formula  symmetry  functional  result
Mn2HfS6  No. 84  ML-r²SCAN+rVV10, quasi-harmonic to first order  α_V/3 at room temperature (r2SCAN) 10.7 10⁻⁶/K
SrAuSb  P63/mmc  ML-r²SCAN+rVV10  average linear thermal expansivity at room temperature 14.6 10⁻⁶/K
Sc4SiPS2  No. 139  ML-DFT-r2SCAN  average linear thermal expansivity at room temperature 10.5 10⁻⁶/K
Ir2Ti6CN  No. 12  ML-DFT-r2SCAN  average linear thermal expansivity at room temperature 6.7 10⁻⁶/K
YSr2S3  No. 164  ML-DFT-r2SCAN  average linear thermal expansivity at room temperature 12.9 10⁻⁶/K
Ir4FeSi  No. 164  ML-r²SCAN, quasi-harmonic to first order  α_V/3 at room temperature (r2SCAN) 7.7 10⁻⁶/K
Co7Cu  No. 225  ML-r²SCAN, quasi-harmonic to first order  α_V/3 at room temperature (r2SCAN) 11.1 10⁻⁶/K
Mg2AlB6Ir6Pt3  P6/mmm  ML-DFT-r2SCAN  average linear thermal expansivity at room temperature 7.4 10⁻⁶/K
Ca8Sr3RaO12  No. 164  ML-r²SCAN, quasi-harmonic to first order  α_V/3 at room temperature (r2SCAN) 13.4 10⁻⁶/K
PtMg3  No. 115  ML-DFT-r2SCAN  average linear thermal expansivity at room temperature 14.4 10⁻⁶/K
GaNbB  No. 191  ML-DFT-r2SCAN  average linear thermal expansivity at room temperature 8.8 10⁻⁶/K
WThGe2  No. 62  ML-r²SCAN+rVV10, quasi-harmonic to first order  α_V/3 at room temperature (r2SCAN) 8.5 10⁻⁶/K